These calculated values have been blurred a little, so none is exact

Compound  Space group  System  Method  Remark  Result
zinc-blende InP  -  C on the P sublattice paired with one Zn atom in place of a host In atom at nearest-neighbour distance  approximate HSE06  C_P–Zn_In(+2) can rearrange into a lower defect; the host may rearrange around C_P–Zn_In(+2)  +2/-1 level relative to the VBM -0.39 eV
MgO  Fm-3m  oxygen vacancy  approximate HSE06  -  +2/+1 thermodynamic level (from VBM) 2.69 eV
monoclinic HfO2  -  S at a site normally held by O with a single Ba atom replacing Hf as its nearest neighbour  approximate HSE06  -  transition level above valence band (0/-2) 3.15 eV
wurtzite GaN  -  Fe on Ga's site next to interstitial Ga  approximate HSE06  Fe_Ga–Ga_i(+3) has rearranged away from the named sites; Fe_Ga–Ga_i(+2) has rearranged away from the named sites  thermodynamic charge transition level (+3/+2) from the valence band -0.07 eV
HfZrO4  Pc  Al on Zr's site next to Mg on Hf's site, an ordered alloy  approximate HSE06  the host may rearrange around Al_Zr–Mg_Hf(-1); Al_Zr–Mg_Hf can rearrange into a lower defect  transition level above valence band (-1/-3) 1.81 eV
4H-SiC  P63mc  Mg in place of one Si atom next to an extra, interstitial O atom  approximate HSE06  -  0/-1 ionization level above the VBM 1.12 eV
α-Al2O3  -  C_O-Y_Al pair  approximate HSE06  -  position of the +1/0 level above the VBM 2.28 eV
monoclinic ZrO2  -  Zr vacancy beside a Hf_Zr substitution  approximate HSE06  the host may rearrange around Hf_Zr–v_Zr(-1); Hf_Zr–v_Zr can rearrange into a lower defect  -1/-4 ionization level above the VBM 2.67 eV
InGaZnO4  P2/m  1NN complex of substitutional Hf on the In site with a single F interstitial, an ordered alloy  approximate HSE06  Hf_In–F_i(+2) can rearrange into a lower defect; the host may rearrange around Hf_In–F_i(+1); Hf_In–F_i can rearrange into a lower defect  thermodynamic charge transition level (+2/+1) from the valence band 0.36 eV
hafnon, HfSiO4  -  complex of a single Al atom replacing Si and substitutional N on the O site at nearest-neighbour separation  approximate HSE06  -  transition level for -1/-2 relative to the VBM 3.88 eV
quartz (SiO2)  P3221  C on the Si site next to C at a Si site  approximate HSE06  C_Si–C_Si(0) may not be converged  transition level above valence band (+1/0) 2.85 eV
zinc-blende GaAs  -  Si_As substitution paired with a Si_As substitution  approximate HSE06  -  transition level for -1/-2 relative to the VBM 0.55 eV
rhombohedral LaAlO3  -  F_O substitution beside a Ca atom occupying a La site  approximate HSE06  -  transition level above valence band (+1/0) -0.05 eV
bulk 2H-WSe2  -  P occupying one Se site adjacent to a vacant W site  approximate HSE06  P_Se–v_W(+1) can rearrange into a lower defect; P_Se–v_W(0) can rearrange into a lower defect; P_Se–v_W can rearrange into a lower defect  transition level above valence band (+1/0) -0.27 eV
orthorhombic Si2N2O  -  1NN complex of one N atom in place of a host O atom with Al substituting for Si  approximate HSE06  -  ε(0/-1) referenced to the valence band edge 1.51 eV
wurtzite AlN  -  missing Al atom beside a Mg_Al substitution  approximate HSE06  Mg_Al–v_Al can rearrange into a lower defect  location of ε(-2/-3) above the valence band edge 3.03 eV